Machine-learning estimates for materials that may not exist (not simulated directly):

Formula, Space group, Functional, Predicted energy gap [eV]
yttrium nitride, Fm-3m, ML-r2SCAN meta-GGA, 0.6
BaTiZnIn2, I-4m2, ML-r2SCAN meta-GGA, 0.0